Machine-learning estimates, not calculations

Calculations on scheelite-structured lead tungstate (101) with a lead (111) overlayer with ML-estimated r2SCAN+rVV10 (remark: this method failed a lab check: a work of adhesion's change between two substrates) yield a work of separation W_sep of 0.39 J/m^2.

With ML-estimated r2SCAN+rVV10, we obtain for the cubic rhodium (111)/hexagonal Zr5Al3C (0001) interface a work of separation W_sep of 5.08 J/m^2.

Calculations on pseudobrookite-structured tantalum(V) nitride (110) with a thallium (0001) overlayer with ML-estimated r2SCAN+rVV10 (remark: this method failed its lab check) yield a work of separation W_sep of 0.83 J/m^2.

Calculations on the cubic iron rhodium (110)/hexagonal niobium diboride (10-11) interface with ML-estimated r2SCAN+rVV10 yield a work of separation W_sep of 4.1 J/m^2.

Calculations on the tetragonal titanium aluminide (101)/cubic aluminum arsenide (100) interface with ML-estimated r2SCAN+rVV10 (remark: this method failed a lab check: work of separation) yield a work of separation W_sep of 2.23 J/m^2.

With ML-estimated r2SCAN+rVV10, we obtain for Fm-3m Pt(110) on Fm-3m NiSi2(111) a work of separation W_sep of 4.48 J/m^2.

With ML-estimated r2SCAN+rVV10, we obtain for the cubic CoGa (110)/hexagonal hafnium diboride (0001) interface a work of separation W_sep of 4.6 J/m^2.

With ML-estimated r2SCAN+rVV10, we obtain for the cubic YAg (110)/cubic sodium (110) interface a work of separation W_sep of 0.93 J/m^2.

Calculations on the tetragonal dihafnium silicide (211)/orthorhombic BaPd (010) interface with ML-estimated r2SCAN+rVV10 yield a work of separation W_sep of 1.62 J/m^2.

Calculations on the hexagonal gallium nitride (11-20)/monoclinic bismuth dioxide (100) interface with ML-estimated r2SCAN+rVV10 yield a work of separation W_sep of 1.16 J/m^2.

With ML-estimated r2SCAN+rVV10, we obtain for Pa-3 CuS2(100) on Fm-3m PrN(100) (remark: this method failed a lab check: work of separation) a work of separation W_sep of 1.31 J/m^2.

With ML-estimated r2SCAN+rVV10, we obtain for the orthorhombic niobium monoboride (010)/orthorhombic strontium hydride (011) interface (remark: this method failed a lab check: work of separation) a work of separation W_sep of 1.89 J/m^2.

With ML-estimated r2SCAN+rVV10, we obtain for F-43m InAs(111)A on P-3m1 CaZn2As2(0001) a work of separation W_sep of 0.7 J/m^2.

With ML-estimated r2SCAN+rVV10, we obtain for the cubic niobium carbide (100)/titanium disilicide (111) (Fddd) interface a work of separation W_sep of 1.53 J/m^2.

Calculations on the rhombohedral boron (10-11)/tetragonal barium triselenide (100) interface with ML-estimated r2SCAN+rVV10 yield a work of separation W_sep of 1.97 J/m^2.

Calculations on the orthorhombic copper germanide (001)/hexagonal CoSn (10-10) interface with ML-estimated r2SCAN+rVV10 yield a work of separation W_sep of 3.04 J/m^2.

With ML-estimated r2SCAN+rVV10, we obtain for berlinite-structured gallium phosphate (01−12) with a rhodium (111) overlayer (remark: this method failed a lab check: a work of adhesion's change between two substrates) a work of separation W_sep of 1.18 J/m^2.

With ML-estimated r2SCAN+rVV10, we obtain for the cubic gallium nitride (110)/trigonal zirconium disulfide (0001) interface a work of separation W_sep of 0.43 J/m^2.

With ML-estimated r2SCAN+rVV10, we obtain for P-31m Ta2N(11-2-1) on P63/mmc Hf(10-11) a work of separation W_sep of 5.19 J/m^2.

With ML-estimated r2SCAN+rVV10, we obtain for I41md NbAs(001) on P213 FeSi(100) (remark: this method failed a lab check: work of separation) a work of separation W_sep of 4.42 J/m^2.

With ML-estimated r2SCAN+rVV10, we obtain for the orthorhombic strontium hafnate (101)/orthorhombic barium titanate (100) interface a work of separation W_sep of 3.09 J/m^2.

Calculations on C40-structured tantalum disilicide (0001) with a vanadium (110) overlayer with ML-estimated r2SCAN+rVV10 (remark: this method has passed no lab check, and failed one on pairs that react) yield a work of separation W_sep of 5.54 J/m^2.

With ML-estimated r2SCAN+rVV10, we obtain for the rhombohedral molybdenum diboride (10-11)/hexagonal technetium (10-10) interface a work of separation W_sep of 5.11 J/m^2.

Calculations on the tetragonal copper zinc germanium selenide (001)/tetragonal silver zinc tin sulfide (001) interface with ML-estimated r2SCAN+rVV10 yield a work of separation W_sep of 1.13 J/m^2.